compound, symmetry, system, functional, remark, result
Ge4SeS3, P-1, Sb on Se's site, "an ML model of the study of a defect (r2SCAN+rVV10, against HSE06's band edges)", further charges may be stable, "defect's formation energy in mid-gap, under the growth that favours it 0.9 eV"
RhTh2S4, Cm, -, ML-r2SCAN meta-GGA, without LO-TO splitting, top optical phonon 345 cm⁻¹
orthorhombic Zn5As2S10, C222, -, ML-r2SCAN and PBEsol+U, -, electronic permittivity 6.3
monoclinic La3Pd2Te2, C2/m, -, ML-r2SCAN meta-GGA, -, estimated band gap 0.0 eV
"In0.9375Al0.0625As0.6875P0.3125/AlxGa1−xSb (x = 0.4375) heterojunction, pseudomorphic on InAs(001)", -, -, ML-HSE06+SOC, this method failed a lab check, hole barrier from the first layer into the second -0.5 eV
SrCdTeSe, Cc, -, ML-r2SCAN+rVV10, -, mean electron mass 0.22 electron masses
tetragonal Ir2Pd4Ge, P4/mmm, -, ML-r2SCAN meta-GGA, -, plasma frequency 4.9 eV
trigonal LiCr2TiPt6, P-3m1, "Cr–Ti exchange defect, charge: 0", ML-r2SCAN+rVV10, -, energy to exchange two nearby atoms 0.0 eV
"CdTe/Hg0.3125Zn0.375Cd0.3125Te heterojunction, pseudomorphic on MgTe(001)", -, -, ML-HSE06+SOC, this method failed a lab check, electron barrier from the first layer into the second -0.3 eV
monoclinic In3Sb2Bi(131) surface, C2/m, -, ML-r2SCAN meta-GGA, -, work function 4.3 eV
Nb3Cu2Bi2, P4/mmm, -, ML-r2SCAN meta-GGA, -, energy of formation 0.0 eV per atom
Al0.55Y0.24Zr0.21O1.6 glass, -, -, ML-r2SCAN with HSE06's shift, a learned potential made the glass; this method failed a lab check, estimated Tauc gap 5.6 eV
PbS(100)/HfSe3(001) interface, -, -, ML-r2SCAN+rVV10, this method failed a lab check, work of separation 0.4 J/m²
amorphous Ti0.8P0.2O2.1 on 4H-SiC, -, -, ML-r2SCAN with hybrid band edges, a learned potential made the glass; this method failed a lab check, electron barrier 0.1 eV
monoclinic ScAsS4, C2/m, calculated at 300 K, ML-r2SCAN+rVV10, -, isotopically pure lattice thermal conductivity 4 W/(m K)
rhombohedral Fr2CdAs2O6, R-3m, -, ML-r2SCAN meta-GGA, -, estimated band gap 3.4 eV
"Pm-3m Ba3SnO(110) on P63/m Ti3Se4(10-10), fit 3", -, -, ML-r2SCAN+rVV10, this method failed a lab check, work of separation 1.2 J/m²
Se0.56Te0.25As0.15Ge0.04 glass, -, -, ML-r2SCAN+D3, a learned potential made the glass, formation energy 0.0 eV/atom
Ba14Zn7Si9Pd42Pt, P63/mmc, -, ML-r2SCAN meta-GGA, -, estimated band gap 0.0 eV
monoclinic Ni4Al13, C2/m, "migration of the aluminum interstitial, path: the easiest", ML-r2SCAN on a learned potential's paths, -, migration barrier 0.5 eV
tantalum containing dissolved lithium at 600 kelvin, -, -, ML-r2SCAN meta-GGA, -, free energy of segregation to grain boundaries -0.9 eV
film of PdCoO2(01-15) on KCl(110), -, -, ML-r2SCAN+rVV10 with HSE06 band edges, this method failed a lab check, electron barrier 2.6 eV
PbInTe2, R-3m, -, ML-r2SCAN+rVV10, -, bulk modulus 46 GPa
rhombohedral Ba2ZnGa8Sn3Au5, R3, -, ML-r2SCAN meta-GGA, -, bulk modulus 68 GPa
trigonal MnSn2I6, P-31m, calculated at 300 K, ML-r2SCAN meta-GGA, -, isotopically pure lattice thermal conductivity 0.7 W/(m K)
"BaxSr1−xZrO3 (x = 0.5)/CaSnO3 heterojunction, pseudomorphic on BiAl0.5Y0.5O3(001)", -, -, an ML model of a dielectric-dependent hybrid+SOC, this method failed a lab check, hole barrier from the first layer into the second 0.5 eV
Si0.57Ta0.24Mg0.15Al0.04O1.95 glass, -, -, ML-r2SCAN meta-GGA, a learned potential made the glass, estimated gap with tail states 3.9 eV
hexagonal TiCoZn, P63/mmc, -, ML-r2SCAN meta-GGA, -, plasma frequency 3.2 eV
"InxGa1−xP (x = 0.875)/AlAs1−xSbx (x = 0.5625) heterojunction, pseudomorphic on InP(001)", -, -, ML-HSE06+SOC, this method failed a lab check, electron barrier from the first layer into the second 0.6 eV
hexagonal Y5Ir13, P-6m2, -, ML-r2SCAN meta-GGA, -, resistivity at 300 K 114 μΩ cm
NbB(010)/PtSe2(0001) interface, -, -, ML-r2SCAN+rVV10, this method failed a lab check, work of separation 2.6 J/m²
orthorhombic CaPO3, Pcca, -, ML-r2SCAN meta-GGA, -, mean electron mass 1.4 electron masses